Values estimated by a neural network for real and hypothetical materials

Q: What does ML-r2SCANh give for K<sub>2</sub>Sn<sub>2</sub>Ge<sub>2</sub>O<sub>7</sub> (P-3m1, No. 164)?
A: The high-frequency relative permittivity is 3.43.

Q: What does ML-HSE06 hybrid DFT give for C<sub>4</sub>H<sub>4</sub>O<sub>4</sub>Pb (P2<sub>1</sub>/c, No. 14)?
A: The high-frequency relative permittivity is 3.14.

Q: What does ML-HSE06 hybrid DFT give for Cs<sub>2</sub>PuHf<sub>3</sub>Ta<sub>3</sub>O<sub>18</sub> (Pm, No. 6)?
A: The high-frequency relative permittivity is 3.98.

Task: estimate the ML-PBE0 result for BaGd<sub>2</sub>O<sub>4</sub> (Cmc2<sub>1</sub>, No. 36).
Answer: high-frequency relative permittivity 3.84

Q: What does ML-r2SCAN meta-GGA give for Sc<sub>3</sub>InO<sub>6</sub> (R-3, No. 148)?
A: The ε<sub>∞</sub> (r2SCAN) is 4.13.

Task: estimate the ML-r2SCAN meta-GGA result for LiB<sub>6</sub>C (Amm2, No. 38).
Answer: ε<sub>∞</sub> (r2SCAN) 7.15

Q: What does ML-HSEsol give for TbBiSe3 (P4/mcc)?
A: The high-frequency relative permittivity is 12.3.

Q: What does ML-r2SCAN meta-GGA give for CaCd2ZnSe4 (I-4)?
A: The ε<sub>∞</sub> (r2SCAN) is 5.56.